Sc2Te2Se [R-3m]
functional: ML-r2SCAN+rVV10
mean lattice thermal conductivity with one isotope of each element at 300 K by the Boltzmann equation in r2SCAN: 5.3 W/(m K)

monoclinic In$_4$RaTe$_7$ [Pc], temperature: 300
functional: ML-DFT (r2SCAN)
mean lattice thermal conductivity with one isotope of each element at 300 K by the Boltzmann equation in r2SCAN: 0.269 W/(m K)